Surrogate-model predictions

tetragonal Ta5Si3(110)/monoclinic HgCdO2(11-1) stack / surrogate r²SCAN+rVV10 (remark: this method failed a lab check: work of separation) / work of separation per unit area: 3.75 J/m^2
cubic ErSb(100)/tetragonal BaTiO3(100) stack / surrogate r²SCAN+rVV10 (remark: this method failed a lab check: work of separation) / work of separation per unit area: 1.14 J/m^2
Pm-3m TmAu(110) on P4/mbm RbAlF4(001) / surrogate r²SCAN+rVV10 (remark: this method failed a lab check: work of separation) / work of separation per unit area: 0.3 J/m^2
tetragonal Nb5Te4(100)/MgCu2-type ZrW2(110) stack / surrogate r²SCAN+rVV10 / work of separation per unit area: 2.07 J/m^2
Pm-3m KMgF3(100) on I-4 Cu2ZnGeTe4(001) / surrogate r²SCAN+rVV10 / work of separation per unit area: 0.37 J/m^2
hexagonal SrPd5(0001)/cubic LaPt2(111) stack / surrogate r²SCAN+rVV10 / work of separation per unit area: 4.44 J/m^2
orthorhombic Ba2ZnBi2(011)/rhombohedral NaInSe2(01-12) stack / surrogate r²SCAN+rVV10 / work of separation per unit area: 0.78 J/m^2
CuPd(110) on top of rutile-structured TiO2(100) / surrogate r²SCAN+rVV10 (remark: this method failed a lab check: a work of adhesion's change between two substrates) / interface separation energy: 0.77 J/m^2
cubic SrPd2(111)/rhombohedral In6WO12(0001) stack / surrogate r²SCAN+rVV10 (remark: this method failed a lab check: work of separation) / work of separation per unit area: 1.38 J/m^2
monoclinic CuAl(001)/tetragonal CoPt(001) stack / surrogate r²SCAN+rVV10 / work of separation per unit area: 3.96 J/m^2
F-43m ZnS(110) on F-43m TbNiSb(100) / surrogate r²SCAN+rVV10 / work of separation per unit area: 1.02 J/m^2
cubic Ta3Al2C(110)/cubic Rb2PtCl6(110) stack / surrogate r²SCAN+rVV10 (remark: this method failed a lab check: work of separation) / work of separation per unit area: 1.39 J/m^2
P63/m Nb3S4(10-10) on R-3c LaCuO3(10-14) / surrogate r²SCAN+rVV10 / work of separation per unit area: 2.26 J/m^2
trigonal HfSe2(0001)/tetragonal CuInS2(101) stack / surrogate r²SCAN+rVV10 / work of separation per unit area: 0.21 J/m^2
NiAl(110) on B-ended ScB2(11−21) (aluminium diboride structure) / surrogate r²SCAN+rVV10 (remark: this method has passed no lab check, and failed one on pairs that react) / interface separation energy: 3.52 J/m^2
hexagonal HfB2(11-20)/rhombohedral Pt2Te3(0001) stack / surrogate r²SCAN+rVV10 / work of separation per unit area: 1.42 J/m^2